Estimates for ideal, clean interfaces

Crystal  Method  Remark  Ideal work of separation [J m⁻²]
L12 NbIr3(110) on a cubic LaSn3(110) substrate  ML-predicted r2SCAN+rVV10  -  3.7
Im-3m Fe(110) on Pm-3m FeNi3(100)  ML-predicted r2SCAN+rVV10  -  5.11
tetragonal Nb5Se4(100) on a cubic BAs(110) substrate  ML-predicted r2SCAN+rVV10  this method failed a lab check: work of separation  1.09
rhombohedral HgIn(11-20) on a MAX-phase Zr2InN(0001) substrate  ML-predicted r2SCAN+rVV10  -  2.9